formula  symmetry  system  theory  result
Ca$_3$BSbN$_2$  P2$_1$2$_1$2$_1$, #19  (1 0 0) slab  ML-r2SCAN+rVV10  ionization potential 3.1 eV
LaNi$_4$As$_2$ (lanthanum nickel arsenide)  R-3m, #166  (10-11) slab  an ML model of the study of adsorption in HSE06 (starting from r2SCAN+rVV10's structures)  E$_{ad}$ of O using HSE06 -0.7 eV